Rough figures, taken from calculations and perturbed at random

## zinc-blende GaAs, nearest-neighbor pair of a Te_As substitution and a Te_As substitution
approximate HSE06 results
fixed-charge binding energy for Te_As(+1) + Te_As(+1) → Te_As–Te_As(+2): -0.09 eV

## ZrO2 (P21/c), Pd migration by the interstitial mechanism, monoclinic, charge 0
approximate HSE06 results
migration barrier (within the (1 0 0) plane): 1.96 eV

## beta-Si3N4, nearest-neighbor pair of a V_Si vacancy and P at a Si site
approximate HSE06 results
remark: P_Si–v_Si can rearrange into a lower defect; v_Si can rearrange into a lower defect
equilibrium binding energy at mid-gap: 2.57 eV

## monoclinic HfO2, nearest-neighbor pair of Sn at a Hf site and Lu replacing a Hf atom
approximate HSE06 results
binding energy of the pair in charge state -1: 0.2 eV